Estimates, from a fitted model

Columns: ML-estimated elastic stiffness constant C12 [GPa]; ML-estimated θ_D [kelvin]; ML-estimated bulk modulus [GPa]; ML-estimated volume per atom [Å³]; ML-estimated formation enthalpy [eV per atom]
Al0.8Co6.32Ru0.0528W0.8272 (No. 221): 173 455 210 11.59 -0.09
Fe0.85Mn0.15: 108 443 140 12.09 0.01
Rb5Zr2F13: 16.6 236 25 18.01 -3.61
Mn2.07Fe0.93Sn: 64 312 80 14.85 -0.05
Li2CdO2 (No. 139): 57 472 90 10.39 -1.75
Er4InNi: 42.4 209 62 25.1 -0.45
W0.3I0.7: 8.4 106 16 34.1 -0.21
Mn2.9Ga0.4Fe0.6: 82 409 120 12.71 -0.08